Output of a DFT surrogate for known or invented materials:

We ran ML-r2SCAN meta-GGA on Y8PdIn2 (space group Immm) and found that its −Re(ε)/Im(ε) at a wavelength of 633 nm is 0.13.